Surrogate-model predictions

GaAs, Ca–Fe complex (Ca_Ga–Fe_Ga) by ML-estimated DFT-HSE06 -> complex binding energy for Ca_Ga^{-1} + Fe_Ga^{-1} → (Ca_Ga–Fe_Ga)^{-2} (positive = bound) -0.25 eV
GaN, Ga–Mn complex (Ga_i–Mn_i) by ML-estimated DFT-HSE06 -> complex binding energy for E_F = E_v + E_g/2 (positive = bound) -0.01 eV